Estimated by a model fitted to DFT

Task: estimate the ML-predicted DFT-HSE06 result for Ge substituting for In adjacent to Li substituting for In (Ge_In–Li_In) in bixbyite In2O3 (remark: shallow levels aren't counted).
Answer: transition level above valence band (0/-1) 0.99 eV

Q: What does ML-DFT-HSE06 give for Na on La's site next to a vacancy of La in rhombohedral LaAlO3 in R-3c (remark: shallow levels aren't counted)?
A: The transition level above valence band (-2/-3) is 0.92 eV.